In addition, the ML-estimated melting point of H20CuC14N2Cl12O2 is 320 kelvins.

In addition, the ML-estimated melting point of Na7Nd2PF18 is 820 kelvins.

In addition, the ML-estimated melting point of VGa2 is 1200 kelvins.